These notes report only estimates from a machine-learned model of what the named methods would give, not calculations or measurements. Some random noise has been added.

The ML-HSE06 pair binding energy for silicon containing a single Ti interstitial and an extra W atom between lattice sites as nearest neighbours (remark: all defects neutral) is 1.06 eV.
Based on ML-HSE06, the neutral-pair binding energy (positive when the pair is more stable than its separate neutral parts) for Si (Fd-3m) with substitutional Al sitting right next to Ge on the Si sublattice is estimated at 0.55 eV.
Based on ML-HSE06, the total cluster binding energy for a dopant-vacancy complex of composition Te2Sb2V in Si (remark: all defects neutral) is estimated at about 8.70 eV.
For a system consisting of the Ca_Ge substitutional defect adjacent to the F_Ge substitutional defect in germanium, the ML-HSE06 binding energy (drop in energy from two distant neutral defects to one neutral pair) is 3.9 eV.
Note on a single Zn interstitial next to the Al_i defect in SiGe (F-43m): binding energy (cost of moving the two defects far apart, all species neutral) with ML-HSE06 is about 1.1 eV.
Next is germanium containing interstitial Hf attached to a complex of one vacancy and four S on adjoining lattice sites, where ML-HSE06 puts the interstitial binding energy (relative to the existing neutral cluster and a distant neutral interstitial, positive if bound) at 2.7 eV.
The pair binding energy (energy of the isolated neutral defects minus that of the neutral pair) for a complex of vanadium at an interstitial site and Na on the Si sublattice at nearest-neighbour separation in SiGe, according to ML-HSE06, is 2.36 eV.
For the binding energy of the added interstitial of an interstitial Cr atom trapped by the Te3V complex in Ge (Fd-3m) (remark: all defects neutral), ML-HSE06 yields 1.4 eV.
When the dopant-decorated vacancy Zn2SbV in silicon is treated with ML-HSE06, the total binding energy (energy released on assembling the neutral cluster from isolated neutral defects) is 5.4 eV.
ML-HSE06 association energy (energy released on pairing, with all species neutral) for Sn at a site normally held by Ge adjacent to Ga occupying one Ge site in Ge (Fd-3m): about 0.49 eV.
System: a vacant site bordered by four Mg in substitutional positions in Ge with an extra Co atom between lattice sites attached (remark: all defects neutral); functional: ML-HSE06; incremental interstitial binding energy: about 2.0 eV.
For the neutral complex binding energy of the nearest-neighbour configuration of one Fe atom in place of a host Ge atom and one Pt atom in an interstitial position in SiGe, ordered as zinc blende (the real alloy is random), ML-HSE06 yields 1.2 eV.
Next is one C atom in an interstitial position and H at an interstitial site side by side in SiGe, where ML-HSE06 puts the neutral binding energy (referenced to the two isolated neutral defects, positive if pairing is favoured) at 2.95 eV.
